ML-r²SCAN+rVV10 gives aluminum boron silicon oxide glass (B/(Al+B+Si) = 0.3, Si/(Al+B+Si) = 0.27) (remark: a learned potential made the glass) a formation energy of -2.91 eV/atom.

ML-r²SCAN with HSE06 band edges gives Cl at the O position in tetragonal Li2BaGeO4 in I-42m, No. 121 (in the growth that favours it most) (remark: further charges may be stable) a formation energy for E_F in the middle of the band gap of 2.00 eV.

ML-r²SCAN+rVV10 with HSE06 band edges predicts that the Sn (101)/ML GeS contact (remark: this method failed a lab check) has an n-SBH of 1.02 eV.

ML-r²SCAN gives amorphous Ti61Co29B6P4 (remark: a learned potential made the glass) a material density of 5.73 g/cc.

ML-r²SCAN+rVV10 gives NiPt6S8 in P-3 a bulk modulus K of 129 GPa.

ML-r²SCAN with HSE06 band edges gives Ti2Pd on CdSe(10-10) (remark: this method failed a lab check) an n-SBH of -0.27 eV.

ML-r²SCAN gives Sr3Al2O6 in Pbam a predicted energy band gap of 3.17 eV.

ML-r²SCAN gives orthorhombic NpAg2GaSn in Imm2, No. 44 a bulk modulus K of 78 GPa.

ML-r²SCAN+rVV10 predicts that Ag2In2Se3S in C2 has a valence-band hole effective mass of 0.66 m_e.

ML-r²SCAN predicts that NaPd3H2 in P4/mmm has a bulk modulus K of 118 GPa.

ML-r²SCAN predicts that monoclinic SnLaScZrO6 in P2_1, No. 4 has a static relative permittivity of 41.6.

ML-r²SCAN+U+rVV10 predicts that rhombohedral FrTl2Mn3Cl9 in R3c, No. 161 has a valence-band hole effective mass of 6.4 m_e.